These calculated values have been blurred a little, so none is exact

At the approximate HSE06 level, the (Nb_{Hf}–F_{O}) defect complex in baddeleyite-type HfO2 (remark: some electrons of F_O–Nb_Hf(-3) may be the host's own) shows a complex binding energy for (F_{O}–Nb_{Hf})[3−] from F_{O}[−] + Nb_{Hf}[−] + e⁻ (positive means attraction) of 0.23 eV.